Estimates, from a fitted model

Table. ML-estimated hardness [GPa].
CeAgSn: 2.30
Ir₅O₄: 10.6
BaIr₂B₁.₈Si₀.₂: 9.7
Ti₀.₆₄W₀.₃₆C: 33.5
Ce₂LuPtRh₂Ga₃: 5.5
TbTe₂: 1.86
PbTeO₄: 3.30
Hf₀.₆₆Ni₂Sn₂.₃₄: 5.5
CaPt₂Pb₈: 1.63
Mn₂.₁₅Ir₅B₁.₉Ge₀.₁: 6.8
Sb₁₂Se: 0.97
Ca₃Ga₂P₄: 5.5
Mg₁.₉₉Ba₀.₀₂Mn₀.₀₃Mo₂.₉₈O₈: 8.5
BaCoCu: 2.49
LiZr₄O₇: 11.9
AgS₄Au: 1.76
Hf₇Ni₁₀: 8.9
Ti₀.₈₈W₀.₁₂C: 31.9
MnAlNiIr: 4.81
Ca₅GaAsWO₁₂: 5.4
Hf6Mn23: 7.7
Pd₀.₉₆Pt₀.₀₂Bi₁.₀₂Tl₀.₀₃Se₀.₉₄Te₀.₀₀₆S₀.₀₁₄: 2.89
Tb₄.₂₅La₀.₇₅Fe₂B₆: 10.2
C₂CrTe: 6.3
SrMgC₂O₆ [R-3]: 3.77
RbZr2S: 2.73
VCoRhPd: 3.19
Zr0.81Hf0.19B2: 20.0
KSnN: 3.48
SrSb₄: 1.78
SrPPd₂PtRh: 4.68
TbS₃: 3.16